Lu$_2$Ti$_2$IrO$_9$ (lutetium titanium iridium oxide) (Cmcm); ML-HSE06; estimated electronic band gap 1.4 eV
NaScSnO$_4$ (sodium scandium tin oxide) (P$\bar{4}$3m); an ML model of an optimally tuned hybrid; estimated electronic band gap 5.5 eV
Sr$_2$YGeSe$_5$ (Cmc2$_1$); ML-HSE06; estimated electronic band gap 0.0 eV
LaCuSbO6 (Cc); ML-HSE06; estimated electronic band gap 2.1 eV